Surrogate-model predictions

film of cubic RuAl(110) on tetragonal AlGaAs₂(112) [zincblende (110)] by estimated r²SCAN+rVV10 (remark: this method failed a lab check: work of separation) => work of separation 2.2 J/m²